Approximate values from a learned model for known or invented materials (not simulated directly)

non-crystalline SiBAlOxNy (Si:B:Al = 60:31:9, O:N = 80:20) by ML-r²SCAN with HSE06's shift (remark: a learned potential made the glass; this method failed a lab check) → predicted Tauc band gap 5.86 eV
1L SnO supported on Pd(110) by ML-r²SCAN+rVV10 with HSE06 band edges (remark: this method failed a lab check) → Schottky barrier height for electrons 2.19 eV
Y4S3 [C2/m] by ML-r2SCAN → incompressibility 81 GPa
Th2N2Te(103)/RbCaF3(110) heterointerface by ML-r²SCAN+rVV10 with HSE06 band edges → hole barrier from Th2N2Te into RbCaF3 5.72 eV
Fd-3m LuIr2(110) on R-3m KBiS2(10-14) by ML-r²SCAN+rVV10 with HSE06 band edges (remark: this method failed a lab check) → Schottky barrier height for electrons -0.01 eV
HfPt3 on α-Ga2O3(0001) by ML-r2SCAN → interface energy 0.84 J/m^2
tetragonal MnNdN2 [I-42d, no. 122] by ML-r2SCAN → r2SCAN plasma frequency 1.77 eV
tetragonal MgLa2NiO5 [I4/mcm, no. 140], (112) facet, from the bulk band edges by ML-HSE06 → E_vac − E_VBM 5.65 eV